Surrogate-model predictions

When a complex of the Al vacancy and an O self-interstitial in sapphire (aluminium oxide) is calculated with ML-HSE06, the binding energy E_b for (V_Al-O_i) (q = +2) formed from V_Al (q = +1) + O_i (q = +1) (positive if bound) is 2.2 eV.